ML-r²SCAN predicts that the (101̄7) face of DyZr₃N₂ (R3̄m) has a workfunction of 3.29 eV. ML-r2SCAN+rVV10 gives Ca11CeInP11 (Iba2) a formation energy of -1.32 eV per atom. ML-r2SCAN+rVV10 gives amorphous Nb46Si27Ba27 oxide (remark: a learned potential made the glass) a mass per unit volume of 4.29 g/cm³. ML-r²SCAN predicts that a neutral N vacancy in Al35TaN36 (P3m1) (N-rich) has a formation enthalpy of 4.24 eV. ML-r2SCAN+rVV10 gives SrGdCuTe3 (P2/m) an effective hole mass of 0.57 mₑ. ML-r2SCAN+rVV10 gives the (001) face of PrBiS₃ (Pnma) (remark: 4f levels left out) a valence band maximum below the vacuum level of 5.89 eV. ML-r²SCAN gives the (100) surface of SrZnF4 (P21/c) a valence band maximum below the vacuum level of 7.55 eV. ML-r2SCAN+U gives NiFeRhO4 (P21212) a modulus of rigidity of 73 GPa. ML-r2SCANh predicts that Gd2(NO3)2(NO4) (P21/c) (remark: without LO-TO splitting) has a highest Γ-point phonon frequency of 1581 cm^-1. ML-r2SCAN+rVV10 predicts that InGaSe₃ (Cc) has a formation energy of -0.67 eV per atom. ML-r²SCAN gives Nb₅₅Cl₂₁N₂₄ glass (mass density 2.060 g cm⁻³) (remark: a learned potential made the glass) a static relative permittivity of 16.9. ML-r2SCAN+rVV10 predicts that a rhombohedral RbHoO₂(0001)/hexagonal SrAs(101̄0) stack (remark: this method failed a lab check) has a work of separation of 0.27 J/m². ML-r²SCAN predicts that 75TiO₂–13.8Al₂O₃–11.2La₂O₃ glass (mol%) (remark: a learned potential made the glass) has a static relative permittivity of 23.3. an ML model of a dielectric-dependent hybrid+SOC predicts that the BiGaO₃/LaAl₀.₅Lu₀.₅O₃ heterojunction, (001) orientation, at the in-plane lattice constant of SrTiO₃ (remark: this method failed a lab check) has a valence band offset of BiGaO₃ with respect to LaAl₀.₅Lu₀.₅O₃ of 0.75 eV. ML-PBE0 predicts that BaGeO₂(CN₂) (Cm) has a static dielectric constant κ of 8.0. ML-r2SCAN+rVV10 with HSE06 band edges gives the fcc Pd(100)/M-LiTa₃O₈(010) interface (remark: this method failed a lab check) an n-SBH of 1.35 eV. ML-r²SCAN predicts that Sr₅Gd₂Fe₃O₁₀ (P4/mmm) has a predicted band gap of 0.16 eV. ML-r²SCAN predicts that La₃Zn₇Ga₃Ag (C2/m) has an intraband plasma frequency of 3.19 eV. ML-r2SCAN+rVV10 predicts that TiN(001) on HfO2(101) (tetragonal zirconia structure) (remark: this method failed a lab check) has a work of separation of 1.44 J/m². ML-r2SCAN+U and HSE06 gives ZnNiRh₄O₈ (C2/c) a high-frequency dielectric constant of 6.18. ML-DD-RSH-CAM predicts that a N vacancy defect in CaCN₂ (R3̄m) (remark: further charges may be stable) has a (0/-) acceptor level above the valence band of 5.57 eV. ML-r2SCAN+rVV10 predicts that a trigonal ZrSe₂(0001)/CsCl-type TbZn(110) stack, fit 2 (remark: this method failed a lab check) has a work of separation of 1.51 J/m². ML-r²SCAN gives Rb2U2Te6BrCl (P21/m) an average electron effective mass of 5.3 mₑ. ML-r2SCAN+U gives KFe₃(CrO₄)₂(OH)₆ (R3̄m) (remark: without LO-TO splitting) a highest Γ-point phonon frequency of 3562 cm^-1.